Estimates for ideal, clean interfaces

- Mo3B2 (201)/LiZnN (110) interface: ML-r²SCAN+rVV10 (remark: this method failed a lab check: work of separation) interfacial work of separation 2.96 J/m^2
- TiSi2 (010) [Fddd]/CuAu (110) interface: ML-r²SCAN+rVV10 interfacial work of separation 2.74 J/m^2
- Sr(111) on MoB(110) (α-MoB structure): ML-r²SCAN+rVV10 (remark: this method has passed no lab check, and failed one on pairs that react) interfacial work of separation 2.12 J/m^2
- CoAl (110)/CsCuO (100) interface: ML-r²SCAN+rVV10 (remark: this method failed a lab check: work of separation) interfacial work of separation 0.91 J/m^2
- CsPbF3 (110)/InSb (110) interface: ML-r²SCAN+rVV10 interfacial work of separation 0.64 J/m^2
- VNi3 (001)/Ca2Sn (100) interface: ML-r²SCAN+rVV10 (remark: this method failed a lab check: work of separation) interfacial work of separation 1.97 J/m^2
- I4/mcm Cr5B3(101) on P63/mmc Pm(0001): ML-r²SCAN+rVV10 interfacial work of separation 3.76 J/m^2
- P63/mmc Ru(0001) on R-3m TlBiS2(0001): ML-r²SCAN+rVV10 (remark: this method failed a lab check: work of separation) interfacial work of separation 0.96 J/m^2
- Zr (0001)/litharge-type PbO (001): ML-r²SCAN+rVV10 (remark: this method failed a lab check: a work of adhesion's change between two substrates) interfacial work of separation 0.94 J/m^2
- Fm-3m BaF2(110) on F-43m CuCl(110): ML-r²SCAN+rVV10 interfacial work of separation 0.2 J/m^2
- Ca4Bi2O (001)/BAs (100) interface: ML-r²SCAN+rVV10 interfacial work of separation 1.16 J/m^2
- Ni3S2 (10-11)/InGaAs2 (100) [zincblende (110)] interface: ML-r²SCAN+rVV10 (remark: this method failed a lab check: work of separation) interfacial work of separation 0.88 J/m^2
- PtSn2 (111)/Au (100) interface: ML-r²SCAN+rVV10 interfacial work of separation 1.77 J/m^2
- hexagonal MoTe2 (0001)/Sr2Si (100) interface: ML-r²SCAN+rVV10 interfacial work of separation 0.65 J/m^2
- K(110) on TiAl-ended Ti3AlN(001) (antiperovskite structure): ML-r²SCAN+rVV10 (remark: this method has passed no lab check, and failed one on pairs that react) interfacial work of separation 0.8 J/m^2
- Ca2Ge (001)/Mg2PN3 (100) interface: ML-r²SCAN+rVV10 interfacial work of separation 1.02 J/m^2
- C2/m NbAs2(20-1) on Pm-3m MgAg(100): ML-r²SCAN+rVV10 interfacial work of separation 2.21 J/m^2
- NbRu (101)/V3Si (100) interface: ML-r²SCAN+rVV10 interfacial work of separation 4.77 J/m^2
- AlB2-type YSi2 (10-11)/PtSb (10-11) interface: ML-r²SCAN+rVV10 interfacial work of separation 2.35 J/m^2
- Nb3S4 (10-10)/Cu3Au (110) interface: ML-r²SCAN+rVV10 interfacial work of separation 1.9 J/m^2
- NiSb (10-11)/Cu (110) interface: ML-r²SCAN+rVV10 interfacial work of separation 3 J/m^2
- WN (10-10)/PdGa (110) interface: ML-r²SCAN+rVV10 interfacial work of separation 1.39 J/m^2
- NbB2 (0001)/NdCd (110) interface: ML-r²SCAN+rVV10 interfacial work of separation 3.38 J/m^2
- ZrTe5 (010)/Ag3PSe4 (010) interface: ML-r²SCAN+rVV10 (remark: this method failed a lab check: work of separation) interfacial work of separation 0.28 J/m^2
- Ru2Si (100)/SrO (100) interface: ML-r²SCAN+rVV10 (remark: this method failed a lab check: work of separation) interfacial work of separation 1.7 J/m^2
- PtSn2 (110)/ZrRu (100) interface: ML-r²SCAN+rVV10 interfacial work of separation 3 J/m^2
- Os (0001)/Mo-terminated A15-type Mo3Si (001): ML-r²SCAN+rVV10 (remark: this method has passed no lab check, and failed one on pairs that react) interfacial work of separation 4.39 J/m^2
- Ti5Al2C3 (0001)/AlN (11-20) interface: ML-r²SCAN+rVV10 (remark: this method failed a lab check: work of separation) interfacial work of separation 2.95 J/m^2
- ZrAl3 (001)/cubic ZnS (110) interface: ML-r²SCAN+rVV10 (remark: this method failed a lab check: work of separation) interfacial work of separation 1.1 J/m^2
- R-3m Ti5Al2C3(0001) on Cmc21 WP2(010): ML-r²SCAN+rVV10 interfacial work of separation 3.63 J/m^2
- HfMo2 (111)/CoSn (20-21) interface: ML-r²SCAN+rVV10 interfacial work of separation 4 J/m^2
- C2/m NbTe2(10-1) on P-3m1 La2O2Se(0001): ML-r²SCAN+rVV10 (remark: this method failed a lab check: work of separation) interfacial work of separation 0.35 J/m^2